Surrogate-model predictions

{"compound": "o-HfO2", "space_group": "Pca21", "system": "Cu_Hf-La_Hf pair", "method": "ML-estimated HSE06", "remark": "shallow levels aren't counted", "+1/0 transition level relative to the CBM (downward) [eV]": 5.5}
{"compound": "4H-SiC", "space_group": "P63mc", "system": "nearest-neighbour configuration of the Ge_Si substitutional defect and As at a site normally held by C", "method": "ML-estimated HSE06", "E_B (neutral) [eV]": -0.09}